Estimated by a model fitted to DFT

4H-carborundum, chromium at an interstitial site paired with fluorine at an interstitial site; estimated HSE; binding energy E$_b$ (energy released on pairing) for Cr$_{i}$[+2] + F$_{i}$[-1] → (Cr$_{i}$-F$_{i}$)[+1]: 1.62 eV
diamond-cubic germanium, beryllium-vacancy complex; ML-HSE; binding energy E$_b$ (energy released on pairing) for E$_F$ at the VBM: 0.85 eV
2H-WSe2 (space group P63/mmc), C on W's site next to Te on Se's site; ML-estimated HSE; binding energy E$_b$ (energy released on pairing) for neutral pair from neutral constituents: 0.34 eV
alpha-quartz silicon(IV) oxide (space group P3$_2$21), substitutional fluorine impurity at the oxygen site paired with a substitutional zinc impurity at the silicon site; estimated HSE; binding energy E$_b$ (energy released on pairing) for F$_{O}$[+1] + Zn$_{Si}$[0] → (F$_{O}$-Zn$_{Si}$)[+1]: 1.64 eV
bixbyite In2O3 (space group Ia-3), S on O's site next to Si on In's site; surrogate HSE; binding energy E$_b$ (energy released on pairing) for E$_F$ at the CBM: 0.58 eV
cubic Y2O3 (space group Ia-3), Cl on O's site next to interstitial Cl; surrogate HSE; binding energy E$_b$ (energy released on pairing) for Cl$_{O}$[+1] + Cl$_{i}$[+2] → (Cl$_{O}$-Cl$_{i}$)[+3]: -0.01 eV
monoclinic gallium sesquioxide, fluorine at an interstitial site paired with hydrogen at an interstitial site; estimated HSE; binding energy E$_b$ (energy released on pairing) for E$_F$ at the CBM: 0.97 eV
rhombohedral lanthanum aluminium oxide, substitutional lutetium impurity at the aluminum site paired with a substitutional sulfur impurity at the oxygen site; ML-HSE; binding energy E$_b$ (energy released on pairing) for Lu$_{Al}$[0] + S$_{O}$[0] → (Lu$_{Al}$-S$_{O}$)[0]: 0.12 eV
alpha-tin(II) oxide (space group P4/nmm), substitutional molybdenum impurity at the tin site paired with a substitutional tellurium impurity at the oxygen site; ML-estimated HSE; binding energy E$_b$ (energy released on pairing) for E$_F$ at the CBM: 0.22 eV
wurtzite BeO (space group P63mc), B on Be's site next to Ta on Be's site; ML-HSE; binding energy E$_b$ (energy released on pairing) for B$_{Be}$[+1] + Ta$_{Be}$[+1] → (B$_{Be}$-Ta$_{Be}$)[+2]: -0.27 eV
alpha-aluminum(III) oxide, substitutional beryllium impurity at the aluminum site paired with a substitutional carbon impurity at the aluminum site; ML-predicted HSE; binding energy E$_b$ (energy released on pairing) for Be$_{Al}$[0] + C$_{Al}$[+1] → (Be$_{Al}$-C$_{Al}$)[+1]: 1.12 eV
wurtzite aluminium nitride (space group P6$_3$mc), substitutional magnesium impurity at the aluminum site paired with a substitutional selenium impurity at the nitrogen site; ML-estimated HSE; binding energy E$_b$ (energy released on pairing) for E$_F$ at the CBM: 0.51 eV
hexagonal lanthanum sesquioxide, substitutional beryllium impurity at the lanthanum site paired with a substitutional silicon impurity at the lanthanum site; surrogate HSE; binding energy E$_b$ (energy released on pairing) for Be$_{La}$[+1] + Si$_{La}$[+1] → (Be$_{La}$-Si$_{La}$)[+2]: 0.68 eV
Si2N2O (space group Cmc21), O on N's site next to Te on O's site; ML-predicted HSE; binding energy E$_b$ (energy released on pairing) for neutral pair from neutral constituents: 0.73 eV
elemental silicon-I, chlorine at an interstitial site paired with manganese at an interstitial site; estimated HSE; binding energy E$_b$ (energy released on pairing) for Cl$_{i}$[+1] + Mn$_{i}$[0] → (Cl$_{i}$-Mn$_{i}$)[+1]: 0.99 eV
monoclinic hafnium(IV) oxide (space group P2$_1$/c), substitutional phosphorus impurity at the oxygen site paired with a substitutional yttrium impurity at the hafnium site; estimated HSE; binding energy E$_b$ (energy released on pairing) for P$_{O}$[+5] + Y$_{Hf}$[-1] → (P$_{O}$-Y$_{Hf}$)[+4]: 1.45 eV
C (carbon) (space group Fd-3m), hydrogen at an interstitial site paired with potassium at an interstitial site; ML-estimated HSE; binding energy E$_b$ (energy released on pairing) for E$_F$ at the VBM: -0.56 eV
rutile SnO2 (space group P42/mnm), Be on Sn's site next to C on O's site; estimated HSE; binding energy E$_b$ (energy released on pairing) for Be$_{Sn}$[0] + C$_{O}$[+4] → (Be$_{Sn}$-C$_{O}$)[+4]: 6.06 eV
cubic boron monoarsenide, substitutional gallium impurity at the arsenic site paired with a substitutional silicon impurity at the boron site; surrogate HSE; binding energy E$_b$ (energy released on pairing) for E$_F$ at the CBM: 1.22 eV
hexagonal gallium mononitride, substitutional arsenic impurity at the nitrogen site paired with cobalt at an interstitial site; ML-predicted HSE; binding energy E$_b$ (energy released on pairing) for As$_{N}$[0] + Co$_{i}$[+1] → (As$_{N}$-Co$_{i}$)[+1]: 0.22 eV
HfZrO4 (space group Pc), Be on Zr's site next to Mn on Zr's site, an ordered alloy; ML-estimated HSE; binding energy E$_b$ (energy released on pairing) for Fermi level at the host's own trapped hole's level: 0.36 eV
BN (space group F-43m), Be on B's site next to Br on N's site; ML-HSE; binding energy E$_b$ (energy released on pairing) for E$_F$ at the CBM: 0.77 eV
MgO (space group Fm-3m), In on Mg's site next to N on O's site; ML-estimated HSE; binding energy E$_b$ (energy released on pairing) for In$_{Mg}$[+1] + N$_{O}$[+1] → (In$_{Mg}$-N$_{O}$)[+2]: -0.56 eV
CuAu-I ordered In$_{0.5}$Ga$_{0.5}$As, substitutional magnesium impurity at the indium site paired with a substitutional yttrium impurity at the gallium site, ordered alloy; estimated HSE; binding energy E$_b$ (energy released on pairing) for E$_F$ at midgap: 0.01 eV